Surrogate-model predictions

V3Sb(100) with a Hf(10-11) overlayer; ML-r2SCAN+rVV10; work of separation: 3.77 J/m²
Cr3Si(100) with a Nb2B3(010) overlayer; ML-r2SCAN+rVV10; work of separation: 5.45 J/m²